{"compound": "GaSb/InAs0.5625P0.4375 on GaSb(001)", "method": "ML-HSE06 + SOC", "remark": "this method failed a lab check", "valence-band offset (GaSb minus InAs0.5625P0.4375) [eV]": 0.66}
{"compound": "In0.9375Al0.0625As0.875Sb0.125/CdSe on InAs(001)", "method": "ML-HSE06 + SOC", "remark": "this method failed a lab check", "valence-band offset (In0.9375Al0.0625As0.875Sb0.125 minus CdSe) [eV]": 0.91}
{"compound": "GaSb–In0.0625Al0.5625Ga0.375Sb heterointerface, pseudomorphic on Al0.8125Ga0.1875Sb(001)", "method": "ML-HSE06 + SOC", "remark": "this method failed a lab check", "valence-band offset (GaSb minus In0.0625Al0.5625Ga0.375Sb) [eV]": 0.27}
{"compound": "Al0.75Ga0.25As–AlAs heterointerface, pseudomorphic on AlP(001)", "method": "ML-HSE06 + SOC", "remark": "this method failed a lab check", "valence-band offset (Al0.75Ga0.25As minus AlAs) [eV]": 0.17}
{"compound": "In0.8125Ga0.1875As/In0.6875Al0.3125As on In0.25Al0.75As(001)", "method": "ML-HSE06 + SOC", "remark": "this method failed a lab check", "valence-band offset (In0.8125Ga0.1875As minus In0.6875Al0.3125As) [eV]": 0.20}
{"compound": "Al0.625Ga0.375As–Al0.875Ga0.125As0.6875Sb0.3125 heterointerface, pseudomorphic on GaAs(001)", "method": "ML-HSE06 + SOC", "remark": "this method failed a lab check", "valence-band offset (Al0.625Ga0.375As minus Al0.875Ga0.125As0.6875Sb0.3125) [eV]": -0.46}
{"compound": "In0.125Al0.875N–In0.1875Al0.8125N heterointerface, pseudomorphic on GaN(0001)", "method": "ML-HSE06 + SOC", "remark": "this method failed a lab check", "valence-band offset (In0.125Al0.875N minus In0.1875Al0.8125N) [eV]": -0.16}
{"compound": "In0.25Al0.5Ga0.25N/GaN on In0.25Al0.75N(10−10)", "method": "ML-HSE06 + SOC", "remark": "this method failed a lab check", "valence-band offset (In0.25Al0.5Ga0.25N minus GaN) [eV]": -0.07}
{"compound": "Al0.625Ga0.375N–In0.125Al0.875N heterointerface, pseudomorphic on Al0.625Ga0.375N(0001)", "method": "ML-HSE06 + SOC", "remark": "this method failed a lab check", "valence-band offset (Al0.625Ga0.375N minus In0.125Al0.875N) [eV]": -0.03}
{"compound": "Al0.1875Ga0.8125P–AlP heterointerface, pseudomorphic on In0.3125Ga0.6875As(001)", "method": "ML-HSE06 + SOC", "remark": "this method failed a lab check", "valence-band offset (Al0.1875Ga0.8125P minus AlP) [eV]": 0.49}
{"compound": "In0.5Al0.1875Ga0.3125As–Hg0.3125Zn0.5625Mg0.125S0.3125Se0.6875 heterointerface, pseudomorphic on InP(110)", "method": "ML-HSE06 + SOC", "remark": "this method failed a lab check", "valence-band offset (In0.5Al0.1875Ga0.3125As minus Hg0.3125Zn0.5625Mg0.125S0.3125Se0.6875) [eV]": 0.70}
{"compound": "Ge–Zn0.8125Cd0.1875S0.5625Se0.4375 heterointerface, pseudomorphic on GaAs(110)", "method": "ML-HSE06 + SOC", "remark": "this method failed a lab check", "valence-band offset (Ge minus Zn0.8125Cd0.1875S0.5625Se0.4375) [eV]": 1.81}
{"compound": "Ge/GaAs0.6875P0.3125 on Al0.125Ga0.875P(001)", "method": "ML-HSE06 + SOC", "remark": "this method failed a lab check", "valence-band offset (Ge minus GaAs0.6875P0.3125) [eV]": 0.80}
{"compound": "GaAs0.375Sb0.625–In0.875Al0.125As0.375Sb0.625 heterointerface, pseudomorphic on GaSb(110)", "method": "ML-HSE06 + SOC", "remark": "this method failed a lab check", "valence-band offset (GaAs0.375Sb0.625 minus In0.875Al0.125As0.375Sb0.625) [eV]": -0.06}
{"compound": "InAs/In0.25Al0.75As0.25Sb0.75 on InP(110)", "method": "ML-HSE06 + SOC", "remark": "this method failed a lab check", "valence-band offset (InAs minus In0.25Al0.75As0.25Sb0.75) [eV]": -0.30}
{"compound": "GaAs0.0625Sb0.9375/In0.1875Al0.8125As0.375Sb0.625 on GaAs(001)", "method": "ML-HSE06 + SOC", "remark": "this method failed a lab check", "valence-band offset (GaAs0.0625Sb0.9375 minus In0.1875Al0.8125As0.375Sb0.625) [eV]": 0.61}
{"compound": "Ge–In0.3125Ga0.6875As heterointerface, pseudomorphic on GaP0.5Sb0.5(001)", "method": "ML-HSE06 + SOC", "remark": "this method failed a lab check", "valence-band offset (Ge minus In0.3125Ga0.6875As) [eV]": 0.56}
{"compound": "Al0.0625Ga0.9375As0.5P0.375Sb0.125/GaAs0.5625P0.4375 on GaAs(001)", "method": "ML-HSE06 + SOC", "remark": "this method failed a lab check", "valence-band offset (Al0.0625Ga0.9375As0.5P0.375Sb0.125 minus GaAs0.5625P0.4375) [eV]": 0.14}
{"compound": "Cd0.25Mg0.75Te/Zn0.4375Cd0.5625Te on CdTe(001)", "method": "ML-HSE06 + SOC", "remark": "this method failed a lab check", "valence-band offset (Cd0.25Mg0.75Te minus Zn0.4375Cd0.5625Te) [eV]": -0.58}
{"compound": "Al0.1875Ga0.8125P–GaAs heterointerface, pseudomorphic on GaAs(001)", "method": "ML-HSE06 + SOC", "remark": "this method failed a lab check", "valence-band offset (Al0.1875Ga0.8125P minus GaAs) [eV]": -0.40}
{"compound": "Zn0.4375Cd0.5625Se–In0.625Al0.375As0.625Sb0.375 heterointerface, pseudomorphic on Zn0.5Cd0.5Se(001)", "method": "ML-HSE06 + SOC", "remark": "this method failed a lab check", "valence-band offset (Zn0.4375Cd0.5625Se minus In0.625Al0.375As0.625Sb0.375) [eV]": -1.24}
{"compound": "In0.8125Al0.1875As0.5P0.5–Zn0.25Cd0.3125Mg0.4375S0.5Se0.5 heterointerface, pseudomorphic on InP(001)", "method": "ML-HSE06 + SOC", "remark": "this method failed a lab check", "valence-band offset (In0.8125Al0.1875As0.5P0.5 minus Zn0.25Cd0.3125Mg0.4375S0.5Se0.5) [eV]": 1.13}
{"compound": "Zn0.0625Cd0.9375Se–In0.125Al0.875P heterointerface, pseudomorphic on In0.375Al0.625As(001)", "method": "ML-HSE06 + SOC", "remark": "this method failed a lab check", "valence-band offset (Zn0.0625Cd0.9375Se minus In0.125Al0.875P) [eV]": -0.13}
{"compound": "Al0.375Ga0.625As–In0.25Ga0.75As0.0625P0.9375 heterointerface, pseudomorphic on GaAs(110)", "method": "ML-HSE06 + SOC", "remark": "this method failed a lab check", "valence-band offset (Al0.375Ga0.625As minus In0.25Ga0.75As0.0625P0.9375) [eV]": 0.17}